Output of a DFT surrogate for known or invented materials (not simulated directly).

When MgZrF6 [R-3] is calculated with ML-DFT-r2SCAN, the ion-clamped dielectric constant is 2.04.